- LiAsO3 [Pnna, #52], (001) surface plane, from the bulk band edges: ML-DFT-r2SCAN ionization energy 8.30 eV
- GaAcO3 [R-3c, #167], (10-11) surface plane, from the bulk band edges: ML-DFT-r2SCAN ionization energy 5.65 eV
- (H3O)K(H5O2)F5·2H2O [Pc, #7], (010) surface plane, from the bulk band edges: ML-r2SCAN+rVV10 ionization energy 8.07 eV
- Ag3RhHfO5 [P-31m], (11-20) surface, from the bulk band edges: ML-DFT-r2SCAN ionization energy 4.99 eV
- RbCeAuS3 [Cmcm], (010) surface, from the bulk band edges: ML-r2SCAN+rVV10 ionization energy 3.20 eV
- SnBi2SrO6 [R3, #146], (0001) surface plane, from the bulk band edges: ML-DFT-HSE06 ionization energy 5.01 eV
- SeF4 [P212121, #19], (010) surface plane, from the bulk band edges: ML-DFT-r2SCAN ionization energy 9.05 eV
- BaMn3(PO4)3 [Imma], (110) surface, from the bulk band edges: ML-DFT-r2SCAN ionization energy 5.27 eV
- Ba3InCO3F7 [Cmcm, #63], (130) surface plane, from the bulk band edges: ML-DFT-r2SCAN ionization energy 6.24 eV
- Li3TaO4 [P2/c], (11-1) surface, from the bulk band edges: ML-DFT-r2SCAN ionization energy 6.98 eV
- Be12Sb4O21 [Cmc21, #36], (110) surface plane, from the bulk band edges: ML-DFT-r2SCAN ionization energy 6.93 eV
- SrGeTeO6 [P312, #149], (0001) surface plane, from the bulk band edges: ML-DFT-HSE06 ionization energy 5.53 eV